# Neural-network predictions for materials that may not exist (not simulated directly)

We ran ML-r²SCAN on amorphous Hf71La29 oxynitride with 39% N (remark: a learned potential made the glass) and found that its DC dielectric constant is 24.2.

We ran ML-r²SCAN on amorphous Si45Hf28Al27 oxynitride with 47% N (remark: a learned potential made the glass) and found that its DC dielectric constant is 11.5.

We ran ML-r²SCAN on amorphous Y61Mo22Si17 oxide (remark: a learned potential made the glass) and found that its DC dielectric constant is 15.8.

We ran ML-r²SCAN on amorphous 83.4TiO₂-7La₂O₃-9.6HfO₂ (mol%) (remark: a learned potential made the glass) and found that its DC dielectric constant is 29.4.

When a-As₃₁Ge₁₈Zn₉Se₄₂ is calculated with ML-r²SCAN (remark: a learned potential made the glass), the DC dielectric constant is 12.8.

When a-Si₀.₅₁B₀.₄₉O₀.₆₃₆N₀.₇₄₆ is calculated with ML-r²SCAN (remark: a learned potential made the glass), the DC dielectric constant is 5.26.

When amorphous 84.5TiO₂-12.4SrO-3.1Al₂O₃ (mol%) is calculated with ML-r²SCAN (remark: a learned potential made the glass), the DC dielectric constant is 26.4.

We ran ML-r²SCAN on amorphous 61.3Ga₂O₃-29HfO₂-9.7ZnO (mol%) (remark: a learned potential made the glass) and found that its DC dielectric constant is 12.8.

We ran ML-r²SCAN on amorphous 49ZnO-39SnO₂-12MgO (mol%) (remark: a learned potential made the glass) and found that its DC dielectric constant is 14.0.

We ran ML-r²SCAN on a-Si₀.₉La₀.₁O₁.₄₁₈N₀.₃₅₅ (remark: a learned potential made the glass) and found that its DC dielectric constant is 6.53.

When amorphous La88Ti12 oxide is calculated with ML-r²SCAN (remark: a learned potential made the glass), the DC dielectric constant is 26.1.

When a-Ge₄₅As₁₃Se₄₂ is calculated with ML-r²SCAN (remark: a learned potential made the glass), the DC dielectric constant is 18.6.

We ran ML-r²SCAN on amorphous 70.9Al₂O₃-29.1ZrO₂ (mol%) (remark: a learned potential made the glass) and found that its DC dielectric constant is 11.0.

We ran ML-r²SCAN on a-Si₂₃Te₂₇Se₅₀ (remark: a learned potential made the glass) and found that its DC dielectric constant is 8.8.

When amorphous 57TiO₂-43ZrO₂ (mol%) is calculated with ML-r²SCAN (remark: a learned potential made the glass), the DC dielectric constant is 27.5.

We ran ML-r²SCAN on amorphous W75Ti13Zr12 oxynitride with 46% N (remark: a learned potential made the glass) and found that its DC dielectric constant is 20.3.